| Formula | Space group | Case | Theory | Remark | Result |
|---|---|---|---|---|---|
| trigonal Ca2CdO3(01-14) | P-3m1 | from the bulk band edges | ML-r2SCAN meta-GGA | - | ionization potential 4.74 eV |
| monoclinic LiAc2NbO6 | P2_1/c | - | ML-r²SCAN+D4 | without LO-TO splitting | highest phonon wavenumber at q = 0 (without LO–TO splitting) 724 1/cm |
| rhombohedral CaMnF6(3-2-12) | R-3 | - | ML-r2SCAN meta-GGA | - | surface formation energy 0.43 J m-2 |
| tetragonal Li3MgTaO5 | P-42m | - | ML-r2SCAN meta-GGA | - | ε_inf 3.46 |
| trigonal Y2ScN3 | P-3m1 | neutral vacant nitrogen site, N-rich | ML-r2SCAN meta-GGA | - | defect formation enthalpy ΔHf 2.75 eV |
| CuZn (110) contact to single-layer platinum ditelluride | - | - | ML-r²SCAN+rVV10 with HSE06 band edges | this method failed a lab check | Ec − EF at the interface 0.75 eV |
| hexagonal Mg6CrN5(10-10) | P6_3/mcm | from the bulk band edges | ML-HSE06 hybrid DFT | - | ionization potential 4.12 eV |
| trigonal K3ScSi2O7 | P-3m1 | - | ML-r²SCAN, without spin-orbit coupling | - | CBM effective mass 0.71 m₀ |